Estimates for ideal, clean interfaces

Crystal; Method; Remark; Work of separation [J/m²]
MnPt(001)/LaTe(100) interface; ML-r²SCAN+rVV10; -; 2.02
BeTe(111)B/RbTmS2(0001) interface; ML-r²SCAN+rVV10; -; 0.52
PbTi3O7(100)/Si(110) interface; ML-r²SCAN+rVV10; -; 1.54
YMg(110)/tetragonal PbTiO3(100) interface; ML-r²SCAN+rVV10; this method failed a lab check: work of separation; 2.46
NiS(10-11)/AuBr(001) interface; ML-r²SCAN+rVV10; this method failed a lab check: work of separation; 0.24
HfB2(11-20)/MgPd(110) interface; ML-r²SCAN+rVV10; -; 2.98
Pd3Sn(100)/WSi2(110) interface; ML-r²SCAN+rVV10; -; 4.08
I4/m Ti5Se4(110) on Fm-3m ThSe(100); ML-r²SCAN+rVV10; -; 0.9
LaMg(110)/SrTiN2(001) interface; ML-r²SCAN+rVV10; this method failed a lab check: work of separation; 0.9
VH2(110)/Ni2In3(10-10) interface; ML-r²SCAN+rVV10; -; 2.47
PrCd(111)/Hf2Ge(112) interface; ML-r²SCAN+rVV10; -; 2.87
Fm-3m Rh(110) on C2/m CoGe(100); ML-r²SCAN+rVV10; -; 4.73
Ag(110)/Sr2TiO4(110) interface; ML-r²SCAN+rVV10; this method failed a lab check: work of separation; 0.71
TaSe3(10-2)/Sb2Te2Se(0001) interface; ML-r²SCAN+rVV10; this method failed a lab check: work of separation; 0.22
Rh(001) on Mo2C(101) (ζ-Fe2N structure); ML-r²SCAN+rVV10; this method has passed no lab check, and failed one on pairs that react; 4.82
Hf(10-10)/SrIn2O4(101) interface; ML-r²SCAN+rVV10; this method failed a lab check: work of separation; 3.56
Pnma ZrGe(010) on I4/mmm Pt2Si(101); ML-r²SCAN+rVV10; -; 2.92
Hf5Si3(10-10)/ZrW2(110) interface; ML-r²SCAN+rVV10; -; 6.17
Li(110) on Hf-ended HfB2(0001) (aluminium diboride structure); ML-r²SCAN+rVV10; this method has passed no lab check, and failed one on pairs that react; 2.17
Ti2C(100)/BiOF(001) interface; ML-r²SCAN+rVV10; this method failed a lab check: work of separation; 2.17
I4/mcm Ta2B(001) on P4/mbm V3B2(100); ML-r²SCAN+rVV10; -; 5.9
SrSi6N8(100)/BP(110) interface; ML-r²SCAN+rVV10; -; 2.08
Lu(10-10)/Mg3BN3(10-10) interface; ML-r²SCAN+rVV10; this method failed a lab check: work of separation; 2.32
Ta2AlC(0001)/YCu5(11-21) interface; ML-r²SCAN+rVV10; -; 4.14
YCo5(0001)/Ba3SnO(111) interface; ML-r²SCAN+rVV10; -; 2.41